A fitted model's guesses for real and hypothetical materials (not calculations)

## CaCo9Lu2 [R-3m, rhombohedral]
ML-DFT (r2SCAN) results
absorption of a small sphere in water (400 to 700 nm): 15.3 μm²/μm³